A fitted model's guesses for possibly hypothetical materials (not calculations):

cubic Ni16Sc3Sr3Ge7 (space group P-43m) by ML-r2SCAN meta-GGA => ε1 at 633 nm -3.8
Hf3Co2Ga3 (space group P-62m) by ML-r2SCAN meta-GGA => ρ 11.0 g/cm³
hexagonal Ti4C2SnAs (space group P-6m2) by ML-r2SCAN meta-GGA => elastic stiffness C44 123.3 GPa
hexagonal KMgCO3F (space group P-62m) by ML-r2SCAN meta-GGA => maximum thickness-mode electromechanical coupling coefficient k_t² 0.30 %
Sr2VNiSb3Mo2Rh13 (space group P3) by ML-r2SCAN meta-GGA => elastic stiffness C13 86 GPa
rhombohedral Co9Ir2Pt (space group R-3m) by ML-r2SCAN meta-GGA => transport spin polarization 42 %
La4AlSe5O2 (space group C2) by ML-r2SCAN+rVV10 => effective hole mass for density of states calculations 4.2 m0
SnV4Se8 (space group C2/m) by ML-r2SCAN+rVV10 => 400–700 nm absorption cross section per volume of a sphere in water in the small-particle limit 10.5 μm²/μm³